Estimated by a model fitted to DFT

Pbcn V2C(010) on Fm-3m CaF2(111) by ML-r2SCAN+rVV10 (remark: this method failed a lab check: work of separation) -> work of separation 1.3 J/m²
Fd-3m ZnAl2O4(100) on P-4m2 Si3Ge(110) [diamond structure (100)] by ML-r2SCAN+rVV10 -> work of separation 2.5 J/m²
Ti₅Si₄(101) (P4₁2₁2) covered by Ir(110) (Fm3̄m) by ML-r2SCAN+rVV10 -> work of separation 5.8 J/m²
Na(100) (Im3̄m) covered by W(110) (Pm3̄n) by ML-r2SCAN+rVV10 -> work of separation 1.3 J/m²
Pm-3n Nb3Pt(111) on P63/mmc BN(0001) by ML-r2SCAN+rVV10 (remark: this method failed a lab check: work of separation) -> work of separation 0.7 J/m²
Amm2 KNbO3(010) on Fm-3m Na2Se(111) by ML-r2SCAN+rVV10 -> work of separation 0.4 J/m²
Fm-3m Ag(111) on Pm-3m YPd3(110) by ML-r2SCAN+rVV10 -> work of separation 2.5 J/m²
TiN(001)/Ti-terminated Ti₅Si₃(0001) by ML-r2SCAN+rVV10 (remark: this method has passed no lab check, and failed one on pairs that react) -> work of separation 2.2 J/m²
Fm-3m ErSb(100) on Fm-3m LaS(100) by ML-r2SCAN+rVV10 -> work of separation 1.5 J/m²
SiO₂(101) (I4̄2d) covered by Ta₂Si(112) (I4/mcm) by ML-r2SCAN+rVV10 (remark: this method failed a lab check: work of separation) -> work of separation 2.9 J/m²
KMgF₃(110) (Pm3̄m) covered by LiH(100) (Fm3̄m) by ML-r2SCAN+rVV10 -> work of separation 0.4 J/m²
GaN(111)A (F4̄3m) covered by LiRhO₂(0001) (R3̄m) by ML-r2SCAN+rVV10 -> work of separation 2.5 J/m²